Estimates, from a fitted model

Columns: ML-estimated band gap [eV]; ML-estimated linear thermal expansion coefficient [×10⁻⁶ K⁻¹]
Ca0.94Sr0.06MoO4 = 4.5 14.1
LiYSi2S6 = 3.3 12.3
C2/m K3BaTl7S6 = 1.7 23.5
MgGeSb2 = 0.9 5.3
TbTaN2O = 2.0 8.2
KCd4Bi5O12 = 2.8 12.3
Sr2Tm0.99Dy0.01SbO6 = 4.1 8.3
La2NbNiO6 = 2.5 10.3